Estimated by a model fitted to DFT

The tin–tin complex (Sn_Si–Sn_Si) in beta-Si₃N₄ (P6₃/m) was studied in ML-HSE06, where its binding energy for Sn_Si²⁻ + Sn_Si⁰ ⇌ (Sn_Si–Sn_Si)²⁻ (positive if bound) equals 0.15 eV.
The tin–sulfur complex (Sn_La–S_O) in hexagonal La₂O₃ (P-3m1) was studied in ML-HSE06 (remark: shallow levels aren't counted), where its (3+/+) level relative to the valence band maximum equals 1.83 eV.
Ag on Si's site next to Mn on Si's site in diamond cubic Si (Fd-3m) was studied in ML-estimated HSE06 (remark: shallow levels aren't counted), where its (0/-) level relative to the valence band maximum equals 0.74 eV.
Within ML-predicted HSE06, the yttrium–tantalum complex (Y_Al–Ta_Al) in α-Al₂O₃ (remark: shallow levels aren't counted) is found to have a (0/-) level relative to the valence band maximum of 7.16 eV.
Boron interstitial migration in ordered ferroelectric ZrHfO₄ (+1 charge state) was studied in ML-predicted HSE06, where its migration barrier equals 1.2 eV.
The vacancy–vacancy complex (Vac_Ga–Vac_Ga) in GaP was studied in estimated HSE06, where its binding energy for Vac_Ga²⁻ + Vac_Ga²⁻ ⇌ (Vac_Ga–Vac_Ga)⁴⁻ (positive if bound) equals -0.51 eV.
Within ML-HSE06, oxygen interstitial migration in diamond-cubic C (neutral) is found to have a migration barrier of 3.73 eV.
The selenium–carbon complex (Se_O–C_Hf) in o-HfO₂ (Pca2₁) was studied in ML-HSE06 (remark: shallow levels aren't counted), where its (4+/2+) level relative to the valence band maximum equals 1.49 eV.
Palladium interstitial migration in monoclinic ZrO₂ (+3 charge state) was studied in surrogate r2SCAN, where its migration barrier equals 3.3 eV.
The chlorine–antimony complex (Clᵢ–Sb_Si) in 4H-SiC was studied in ML-predicted HSE06 (remark: shallow levels aren't counted), where its (2+/0) level relative to the valence band maximum equals 1.84 eV.
Be on Al's site next to interstitial Cr in wurtzite AlN (P63mc) was studied in estimated HSE06, where its binding energy for Be_Al⁰ + Crᵢ²⁺ ⇌ (Be_Al–Crᵢ)²⁺ (positive if bound) equals 2.12 eV.
Within ML-HSE06, the vacancy–potassium complex (Vac_Hf–K_Hf) in hafnon (HfSiO₄) (remark: shallow levels aren't counted) is found to have a (-/3-) level relative to the valence band maximum of 2.09 eV.
The tantalum–phosphorus complex (Ta_Ga–P_O) in monoclinic Ga₂O₃ was studied in ML-estimated HSE06, where its binding energy for P_O⁺ + Ta_Ga²⁺ ⇌ (P_O–Ta_Ga)³⁺ (positive if bound) equals -0.66 eV.
Al migration by the vacancy mechanism in TaC (Fm-3m) (rock-salt, on C's site, paired with a vacancy of C) was studied in surrogate r2SCAN, where its migration barrier equals 5.7 eV.
Within surrogate HSE06, tantalum interstitial migration in rutile SnO₂ (+2 charge state) is found to have a migration barrier of 1.55 eV.
The vacancy–cadmium complex (Vac_Si–Cd_Si) in α-quartz SiO₂ (P3₂21) was studied in ML-predicted HSE06 (remark: shallow levels aren't counted), where its (+/0) level relative to the valence band maximum equals 0.81 eV.